Estimated by a model fitted to DFT

a film of Ti(0001) on RuO2(101) was studied in ML-r2SCAN+rVV10 (remark: this method has passed no lab check, and failed one on pairs that react), where its ideal work of separation equals 7.08 J/m².

R-3 BaSnF6(11-20) on Fm-3m NaCl(110) was studied in ML-r2SCAN+rVV10, where its ideal work of separation equals 0.34 J/m².

the orthorhombic Cu3Al(021)/hexagonal YCu5(10-10) interface was studied in ML-r2SCAN+rVV10, where its ideal work of separation equals 3.04 J/m².

the cubic Co2FeGa(100)/cubic CdF2(110) interface was studied in ML-r2SCAN+rVV10 (remark: this method failed a lab check: work of separation), where its ideal work of separation equals 1.84 J/m².